Ir₂FeLi₈N₈ (space group Pc, No. 7) | ML-DFT (r2SCAN) | shear elastic modulus: 45 GPa
PbSnO₃/BaTiO₃ heterojunction, (001) orientation, at the in-plane lattice constant of BaHf₀.₂₅Ti₀.₇₅O₃ | an ML model of a dielectric-dependent hybrid + SOC (remark: this method failed a lab check) | conduction band offset E_c(BaTiO₃) − E_c(PbSnO₃): -0.2 eV
K₄As₂Se₉ (space group C2/c, No. 15) | ML-r2SCAN+rVV10 | bulk modulus B_0: 16 GPa
Zr₂Rh₃Y (space group P6/mmm, No. 191) | ML-DFT (r2SCAN) | estimated bandgap energy: 0.0 eV
AlCoF₆ (space group P1̄, No. 2) | ML-r2SCAN+U (remark: without LO-TO splitting) | top zone-centre optical mode: 675 cm⁻¹
non-crystalline 21.2Ta₂O₅–41.2ZrO₂–19.4CaO–18.2MgO (mol%) | ML-r2SCAN+rVV10 (remark: a learned potential made the glass) | formation energy per atom: -3.3 eV per atom
CsPO₂N₂H₄ (space group P4₃2₁2, No. 96) | ML-DFT (r2SCAN) | total (electronic + ionic) dielectric constant: 5.6
selenium (Se) (space group P6₃/mmc, No. 194), isolated Ti impurity | ML-r2SCAN+rVV10 | solution energy E_sol (elemental solute reference): -2.8 eV
GaN channel with a Sr₀.₆Ge₀.₄Te₁.₄ dielectric | ML-r2SCAN with hybrid band edges (remark: a learned potential made the glass; this method failed a lab check) | electron injection barrier: 0.8 eV
(331)-oriented In₃Ag₇Fe₈ surface (space group Cmmm, No. 65) | ML-RPBE | CO adsorption energy (RPBE): -1.1 eV
Sc2CdCu12SiSeS11 (space group P-4), (100) surface | ML-r2SCAN+rVV10 | γ_surf: 0.6 J m⁻²
(001)-oriented ZnZr₄ surface (space group Fmmm, No. 69) | an ML model of the study of adsorption in HSE06+D4 (starting from r2SCAN's structures) | energy of adsorption of CO from the D4-corrected HSE06 hybrid functional: -3.8 eV
In₆CoCa (space group I4mm, No. 107) | ML-DFT (r2SCAN) | bulk modulus B_0: 54 GPa
Ti₂Mg₇H₆Se₆O₃₂ (space group P1, No. 1) | ML-hybrid DFT (HSE06) | estimated bandgap energy: 4.9 eV
AlAs/GaAsSb (Sb content 25%) heterojunction, (001) orientation, at the in-plane lattice constant of GaAs₀.₆₂₅Sb₀.₃₇₅ | ML-HSE06 + SOC (remark: this method failed a lab check) | valence band offset E_v(AlAs) − E_v(GaAs₀.₇₅Sb₀.₂₅): -0.8 eV
PbSrNa₂O₄ (space group I4̄2m, No. 121) | ML-hybrid DFT (HSE06) | estimated bandgap energy: 2.9 eV
non-crystalline Si₁₆Sb₁₄Te₄₇S₂₃ | an ML model of a learned potential | ρ_mass: 4.3 g/cm³
Mo(110) on YPO4(100) (zircon structure) | ML-r2SCAN+rVV10 (remark: this method failed a lab check) | work of separation: 1.0 J m⁻²
YTeGe (space group I4/mmm, No. 139) | ML-DFT (r2SCAN) | shear elastic modulus: 37 GPa
Zn₂Al₇Sc₂NO₁₄ (space group P1̄, No. 2) | ML-QSGW | estimated bandgap energy: 7.1 eV
KCo₃Sr₂ (space group F4̄3m, No. 216) | ML-DFT (r2SCAN) | bulk modulus B_0: 27 GPa
Mg7Zn28CdHgS37 (space group C2/m) | ML-r2SCAN+rVV10, without spin-orbit coupling, over all directions | electron effective mass: 0.26 mₑ
Pt₃Mn₂Se₈ (space group Pbam, No. 55), V_Pt defect | ML-r2SCAN with HSE06 band edges (remark: further charges may be stable) | trap level E_t − E_v (0/1-): 0.6 eV
FeB₄/InP (100) Schottky junction | ML-r2SCAN with HSE06 band edges (remark: this method failed a lab check) | Schottky barrier to the conduction band: 0.3 eV
AlSiCN (space group R3m, No. 160) | ML-DFT (r2SCAN) | bulk modulus B_0: 218 GPa
non-crystalline Si₀.₄₈La₀.₃₄Al₀.₁₈O₀.₇₈₁N₀.₆₃₉ | ML-r2SCAN+rVV10 (remark: a learned potential made the glass) | formation energy per atom: -2.4 eV per atom
amorphous Te60La40 oxide | ML-DFT (r2SCAN) (remark: a learned potential made the glass) | zero-frequency dielectric constant: 18
BeLi₂I₄ (space group I4̄2m, No. 121) | ML-r2SCAN+rVV10 | effective mass of a hole (m*_h): 1.8 mₑ
yttrium (Y) (space group Fm3̄m, No. 225), isolated Ag impurity | ML-DFT (r2SCAN) | solution energy E_sol (elemental solute reference): -0.1 eV
Ni₁₂Cu₈La₂Ca (space group C2/m, No. 12) | ML-DFT (r2SCAN) | formation enthalpy: -0.1 eV per atom
non-crystalline Ti₀.₆₂Si₀.₃₈O₁.₄₀₅N₀.₃₉₆ | ML-r2SCAN with HSE06's shift (remark: a learned potential made the glass; this method failed a lab check) | estimated Tauc gap: 3.6 eV
Ca3BiI3 (space group P21/m) | ML-hybrid DFT (HSE06) | estimated bandgap energy: 1.8 eV